Estimates, from a fitted model

# ML-estimated band gap [electron volts]; ML-estimated enthalpy of formation from the elements [eV/atom]; ML-estimated volume per atom [Å³]; ML-estimated thermal conductivity [W/(cm K)]; ML-estimated Young's modulus [GPa]
cubic Fe2.64Sc0.2Al0.08O4 [Fd-3m, no. 227]: 1.84 -1.9 10.49 0.064 171
Rb2NaAs: 0.67 -0.45 36.4 0.0087 17.9
Na0.5Sn0.97Zr0.03Pb1.75S4: 1.59 -0.61 24.6 0.0065 48.3
Hg3K2Pb2S8: 1.97 -0.53 26.8 0.0062 31.3
F1.7Cl0.3: 5.63 -0.80 14.44 0.0116 12.3
Ir0.8Ru0.2S1.96: 0.69 -0.51 16.34 0.094 140
BaCoGe2O6: 3.03 -2.2 13.87 0.0230 104
Cs0.97Nb3Te2N0.03O12: 3.42 -2.2 15.34 0.0128 96
Mg2Os2O7: 0.16 -1.8 10.74 0.073 220
YSnAsSe: 0.36 -1.2 25.6 0.0201 73
Zn0.5Cd2.5P2: 0.80 -0.23 22.0 0.0220 68
SiNiSe2: 1.31 -0.46 19.90 0.0347 68
cubic MnCu0.9Ag0.1Sb [F-43m, no. 216]: 0.62 -0.11 19.37 0.0267 83
NaTbSe2: 2.96 -1.9 25.8 0.0253 63
TlSn0.25Pb0.75I3: 1.95 -0.62 40.8 0.00226 20.3
Sr2CdSe3: 2.58 -1.7 28.2 0.0119 59
FePdCl4: 2.30 -0.9 23.0 0.0334 26.8
Ce0.3Gd0.7ClO: 3.08 -3.5 17.89 0.0213 106
Rb0.05K3.95Zr3Se15: 1.85 -1.1 28.2 0.0104 32.9
Sr2MnGe2Se6O: 2.41 -1.3 26.1 0.0087 45.6
La2Ga0.33As0.3Sb0.7Se5: 1.29 -1.5 26.5 0.0063 61
CsAsCl2O8: 6.01 -0.57 17.54 0.0115 24.0
La2O2Te0.94Se0.06: 2.76 -3.3 22.1 0.0403 95
TmLiS2: 3.63 -2.1 20.0 0.0318 83